La12InGa5 in Immm; ML-r2SCAN; reflectance R(λ_dip) 56.3 %
Ni₇Ga₆ZnTi₂ in No. 44; ML-r2SCAN; electronic density of states at the Fermi level N(E_F) 0.481 per eV per atom
PtPdZn₃Hf in No. 12; ML-r2SCAN; visible light transmittance of a 10 nm film 24.4 %
Na3Sc3ZrSe8 in R-3m, neutral Sc vacancy; ML-r2SCAN+rVV10; change in net magnetic moment per vacancy 0.726 Bohr magnetons
Ca12MgSn4Bi4 in Cc; ML-r2SCAN; T_Debye 239 K
SnIn in No. 62, neutral In monovacancy, at the In-rich extreme; ML-r2SCAN; change in total magnetization 0.01 Bohr magnetons
Ag₁₅Mg₅Sr₃Ba₂ in No. 139; ML-r2SCAN; imaginary part of the dielectric constant due to interband transitions at 1 eV 37.2
Sc₂AgTe₃Cl in No. 2, interstitial H, growth conditions giving the lowest defect formation energy; ML-r2SCAN+rVV10 with HSE06 band edges (remark: further charges may be stable); formation energy at the VBM for charge state -1 2.28 eV
CuTiS2 in P21/m; ML-r2SCAN; mean-field ordering temperature 345 K
AuTaMg₂ in No. 139; ML-r2SCAN; reflectance R(λ_dip) 52.0 %
Sr2Sc12Ga3Pd2 in P31m; ML-r2SCAN; imaginary part of the dielectric constant due to interband transitions at 1.5 eV 23.0
Ag8Ge3 in C2/m; ML-r2SCAN; atomization energy per atom 3.00 eV/atom